Estimated by a model fitted to DFT

ML-estimated HSE06 run on c-boron nitride, complex of calcium at the boron position and arsenic at the boron position (remark: shallow levels aren't counted) finished: transition level ε(+2/+1) measured from the VBM = 0.14 eV
estimated HSE06 run on zinc-blende gallium monoarsenide (No. 216), complex of hydrogen in an interstitial position and carbon in an interstitial position (remark: shallow levels aren't counted) finished: transition level ε(+1/0) measured from the VBM = 0.6 eV
ML-HSE06 run on zircon (ZrSiO4), complex of hydrogen in an interstitial position and hafnium at the silicon position finished: pair binding energy (energy cost of separating the pair) for Hf_Si^{0} + H_i^{-1} -> (Hf_Si–H_i)^{-1} = 0.48 eV
ML-estimated r2SCAN run on zinc-blende ZnTe, vacancy-assisted diffusion of substitutional molybdenum on zinc sites, -2 charge state finished: migration barrier = 1.52 eV
ML-estimated HSE06 run on 4H-carborundum, vacancy-assisted diffusion of substitutional manganese on silicon sites, +1 charge state finished: migration barrier = 5.89 eV
ML-predicted HSE06 run on baddeleyite-type hafnium(IV) oxide, complex of iron in an interstitial position and carbon at the hafnium position (remark: shallow levels aren't counted) finished: transition level ε(+1/0) measured from the VBM = 3.23 eV
estimated HSE06 run on wurtzite gallium mononitride, complex of strontium at the gallium position and hafnium at the gallium position (remark: shallow levels aren't counted) finished: transition level ε(+1/0) measured from the VBM = 0.32 eV
estimated HSE06 run on diamond-cubic germanium, complex of a substitutional antimony impurity and a substitutional boron impurity finished: pair binding energy (energy cost of separating the pair) for B_Ge^{-1} + Sb_Ge^{+1} -> (B_Ge–Sb_Ge)^{0} = 0.34 eV
estimated HSE06 run on cubic Sc2O3 (Ia-3), interstitial Na next to interstitial Ni finished: pair binding energy (energy cost of separating the pair) for Na_i^{-1} + Ni_i^{0} -> (Na_i–Ni_i)^{-1} = 0.76 eV
ML-estimated HSE06 run on cubic yttrium sesquioxide, complex of titanium at the yttrium position and carbon at the oxygen position finished: pair binding energy (energy cost of separating the pair) for C_O^{+1} + Ti_Y^{+1} -> (C_O–Ti_Y)^{+2} = 1.39 eV
ML-HSE06 run on zinc-blende SiGe (F-43m), Mg on Si's site next to Se on Si's site, an ordered alloy finished: pair binding energy (energy cost of separating the pair) for neutral pair from neutral constituents = 2.02 eV
ML-HSE06 run on CuAu-I ordered In0.5Ga0.5As (No. 115), complex of rhenium at the indium position and iron at the gallium position, an ordered alloy finished: pair binding energy (energy cost of separating the pair) for Fe_Ga^{-1} + Re_In^{+1} -> (Fe_Ga–Re_In)^{0} = 0.37 eV
ML-predicted HSE06 run on hexagonal La2O3 (P-3m1), As on La's site next to interstitial Be (remark: shallow levels aren't counted) finished: transition level ε(+4/+2) measured from the VBM = 2.28 eV
ML-estimated HSE06 run on cassiterite (tin(IV) oxide), complex of tungsten at the tin position and magnesium at the tin position finished: pair binding energy (energy cost of separating the pair) for Fermi energy at mid-gap = 2.2 eV
ML-estimated HSE06 run on indium gallium zinc oxide (InGaZnO4) (No. 10), complex of zirconium at the zinc position and silicon at the gallium position, an ordered alloy finished: pair binding energy (energy cost of separating the pair) for neutral pair from neutral constituents = -0.42 eV
estimated HSE06 run on α-quartz SiO2 (P3221), interstitial Cu next to interstitial N finished: pair binding energy (energy cost of separating the pair) for Cu_i^{-1} + N_i^{-1} -> (Cu_i–N_i)^{-2} = -0.1 eV
surrogate HSE06 run on rutile titanium(IV) oxide (No. 136), complex of strontium at the titanium position and an oxygen antisite on the titanium site finished: pair binding energy (energy cost of separating the pair) for neutral pair from neutral constituents = 1.91 eV
ML-HSE06 run on monoclinic zirconium(IV) oxide (No. 14), complex of copper in an interstitial position and a missing oxygen atom (remark: shallow levels aren't counted) finished: transition level ε(+3/+1) measured from the VBM = 3.22 eV
ML-r2SCAN run on fcc elemental rhodium, diffusion of interstitial fluorine finished: migration barrier = 0.64 eV
surrogate HSE06 run on sinoite (disilicon dinitride oxide), complex of a native silicon interstitial and indium at the silicon position (remark: shallow levels aren't counted) finished: transition level ε(-1/-3) measured from the VBM = 5.86 eV
estimated HSE06 run on HfZrO4 (Pc), Ca on Hf's site next to La on Hf's site, an ordered alloy finished: pair binding energy (energy cost of separating the pair) for Ca_Hf^{-2} + La_Hf^{-1} -> (Ca_Hf–La_Hf)^{-3} = -0.28 eV
surrogate HSE06 run on α-Al2O3 (R-3c), As on Al's site next to interstitial Li finished: pair binding energy (energy cost of separating the pair) for As_Al^{+2} + Li_i^{+1} -> (As_Al–Li_i)^{+3} = -0.73 eV
ML-estimated HSE06 run on rhombohedral lanthanum aluminium oxide, complex of chromium in an interstitial position and titanium at the lanthanum position (remark: shallow levels aren't counted) finished: transition level ε(+3/+2) measured from the VBM = 2.52 eV
estimated HSE06 run on fluorite-type calcium difluoride, diffusion of interstitial molybdenum, +1 charge state finished: migration barrier = 1.68 eV